Approximate values from a learned model for materials that may not exist (not simulated directly)

[ML-r2SCAN] SrInSi (P63/mmc, no. 194): shear modulus μ = 32.2 GPa
[ML-r2SCAN] SrMn4CoAs3P2 (I-4m2, no. 119): shear modulus μ = 31.6 GPa
[ML-r2SCAN+rVV10] SrSc2Se4 (P2/m, no. 10): shear modulus μ = 32.7 GPa
[ML-r2SCAN+rVV10] MgHfN2 (P4/nmm, no. 129): shear modulus μ = 110 GPa
[ML-r2SCAN] Y3Ga4CoSn4Pd3 (I4/mmm): shear modulus μ = 40.8 GPa
[ML-r2SCAN] MgTa2Ru5B2 (P4/mbm, no. 127): shear modulus μ = 136 GPa
[ML-r2SCAN] Tl2Ca4(O2)5 (C2, no. 5): shear modulus μ = 31.1 GPa
[ML-r2SCAN] PdCr5Se8 (F-43m, no. 216): shear modulus μ = 17.1 GPa
[ML-r2SCAN] Y3InS6 (Ia-3): shear modulus μ = 26.9 GPa
[ML-r2SCAN] Au14HfZn (P-6m2): shear modulus μ = 21.2 GPa
[ML-r2SCAN] MgCrReSn (I4/m, no. 87): shear modulus μ = 50 GPa
[ML-r2SCAN] Tb3YSiGe3O14 (P-4m2, no. 115): shear modulus μ = 70 GPa
[ML-r2SCAN+rVV10] NaSnScO3 (P3m1, no. 156): shear modulus μ = 42.9 GPa
[ML-r2SCAN] ScFeSb (Imma, no. 74): shear modulus μ = 49 GPa
[ML-r2SCAN] ErScPt (P63/mmc, no. 194): shear modulus μ = 25.6 GPa
[ML-r2SCAN] SnSi3O4 (Cm): shear modulus μ = 29.1 GPa
[ML-r2SCAN+rVV10] tungsten semicarbide (I41/amd, no. 141): shear modulus μ = 162 GPa
[ML-r2SCAN] Zn2NiSiN (P4/mmm, no. 123): shear modulus μ = 63 GPa
[ML-r2SCAN+U] TaMoO4 (P2/c, no. 13): shear modulus μ = 79 GPa
[ML-r2SCAN] Ca3Mg3Al8 (Immm, no. 71): shear modulus μ = 39.0 GPa
[ML-r2SCAN] Sc4MgRh2Al (R-3m, no. 166): shear modulus μ = 36.6 GPa
[ML-r2SCAN] Gd2Pd2Pb (P4/mbm): shear modulus μ = 31.3 GPa
[ML-r2SCAN] CaTe3In2 (C2/m, no. 12): shear modulus μ = 14.4 GPa
[ML-r2SCAN] Ta8Ti3V4O9 (Cmce): shear modulus μ = 116 GPa
[ML-r2SCAN] Ti3Ni2Au3 (P-62m, no. 189): shear modulus μ = 66 GPa
[ML-r2SCAN+U] Mn8Sb15AsO33 (Pm, no. 6): shear modulus μ = 21.3 GPa
[ML-r2SCAN+rVV10] CdIn4Sb4Se (I-4, no. 82): shear modulus μ = 19.8 GPa
[ML-r2SCAN] LiGaAl2As2Te2 (P-4m2, no. 115): shear modulus μ = 26.2 GPa
[ML-r2SCAN] Fe3Ag6Ge18IrAu6 (R3m): shear modulus μ = 28.7 GPa
[ML-r2SCAN] Ba2Au5Ge4 (C2/m, no. 12): shear modulus μ = 22.7 GPa
[ML-r2SCAN] Ca2TaN3 (C2/c): shear modulus μ = 54 GPa
[ML-r2SCAN+rVV10] BaLa2O4 (Fd-3m, no. 227): shear modulus μ = 27.2 GPa